CaPdP<sub>2</sub> (I-4, #82) by ML-r2SCAN → formation energy -0.86 eV/atom
Cd<sub>6</sub>In<sub>5</sub>NiBiPb (Cm, #8) by ML-r2SCAN → shear modulus G 12.9 GPa
AgAl<sub>2</sub>(0 0 1) surface (I4/mcm, #140) by ML-r2SCAN → γ<sub>surf</sub> 0.96 J m-2
bcc Ta, dilute solid solution of manganese by ML-r2SCAN → E<sub>sol</sub> relative to the pure solute element 0.27 eV
Mo<sub>2</sub>B(001)/AlInP<sub>2</sub>(100) [zincblende (110)] junction by ML-r2SCAN+rVV10 (remark: this method failed a lab check) → interface separation energy 3.19 J m-2
Lu<sub>3</sub>Ni on top of amorphous HfSiO<sub>4</sub> by ML-r2SCAN (remark: a learned potential made the glass; this method failed a lab check) → EWF 3.72 eV
Nd<sub>6</sub>Mg<sub>2</sub>NiPt<sub>3</sub>O<sub>18</sub> (R-3, #148) by ML-r2SCAN and HSE06 → optical dielectric constant 4.83
BaAlBO4 (R3) by ML-HSE06 → predicted bandgap energy 6.02 eV
Sc<sub>4</sub>Mn<sub>10</sub>RuW<sub>3</sub> (Amm2, #38) by ML-r2SCAN → formation energy -0.03 eV/atom
Ba<sub>3</sub>Mg<sub>6</sub>ZnPt<sub>6</sub>O<sub>22</sub> (Pnma, #62), O self-interstitial by ML-r2SCAN with HSE06 band edges (remark: further charges may be stable) → (+/0) defect level above the top of the valence band 0.55 eV
Ba<sub>2</sub>SrAs<sub>2</sub> (P2<sub>1</sub>/c, #14) by ML-r2SCAN+rVV10 → m<sub>h</sub>* 2.66 m_e
Mg<sub>0.125</sub>Cd<sub>0.25</sub>Zn<sub>0.625</sub>O/In<sub>0.375</sub>Ga<sub>0.625</sub>N interface, coherently strained to (0001)-oriented Al<sub>0.1875</sub>Ga<sub>0.8125</sub>N by ML-HSE06 + spin-orbit coupling (remark: this method failed a lab check) → valence band lineup (Mg<sub>0.125</sub>Cd<sub>0.25</sub>Zn<sub>0.625</sub>O measured from In<sub>0.375</sub>Ga<sub>0.625</sub>N) -0.27 eV
CaAs2O6 (Cc), Cl on O's site by ML-r2SCAN with HSE06 band edges (remark: further charges may be stable) → (+/0) defect level above the top of the valence band 3.46 eV
TiAl(101)–Ti-terminated PbTiO<sub>3</sub>(100) interface by ML-r2SCAN+rVV10 with HSE06 band edges → Schottky barrier Φ<sub>n</sub> 0.28 eV
HfTi<sub>6</sub>HgO<sub>15</sub> (P2<sub>1</sub>/m, #11) by ML-r2SCAN+U → electron effective mass 2.68 m_e
Ti<sub>6</sub>NiAu (Pm-3, #200), neutral Ni monovacancy, at the Ni-rich extreme by ML-r2SCAN → formation energy 3.21 eV